# Surrogate-model predictions

ML-DFT (r2SCAN) gives glassy titanium silicon tungsten oxide (Si/(Ti+Si+W) = 0.22, W/(Ti+Si+W) = 0.12) (remark: a learned potential made the glass) a static relative permittivity of 16.1.
ML-DFT (r2SCAN) gives amorphous Si79Al14Y7 oxynitride with 72% N (remark: a learned potential made the glass) a static relative permittivity of 8.9.
ML-DFT (r2SCAN) gives amorphous S24Sn15Ge9Se52 (remark: a learned potential made the glass) a static relative permittivity of 10.2.
ML-DFT (r2SCAN) predicts that glassy Se-Te (46 at.% Te, balance Se) (remark: a learned potential made the glass) has a static relative permittivity of 23.3.